{"compound": "Al1 Si2 Ti3", "space_group": "Pmc21", "method": "ML-r2SCAN", "minimum unscreened plasma frequency [eV]": 2.00}